Estimates, from a fitted model

compound | ML-estimated formation enthalpy per atom [eV/atom]
NF3 (space group Cmc21) is -0.54
In5I7 is -0.55
Mn3Al2(PbO4)3 is -2.07
Mn5Sb3 (space group Pnma) is -0.15
Tl2TeS6 (space group Fm-3m) is -0.15
Cs4CdBr6 is -1.86
ZrZn13 is -0.17
RbBiBr4 is -1.18
Rb2LaNaCl6 is -2.44
ZrI4 is -1.01
BeB2O4 is -2.88
CsIBr2 is -1.17
ZrInIrPd is -0.75
Hf21Al25 is -0.45
K2Se5 is -0.63
BaLi0.9Cd12.1 is -0.16
Cr5Ga is -0.05
Cs3KI4 is -1.79
AsF3 is -2.19
Cu4STm is -0.54
CuH6SeO7 is -0.96
ScClO is -3.34
Ag8SnTe6 is -0.17
BiSCl0.9I0.1 is -0.67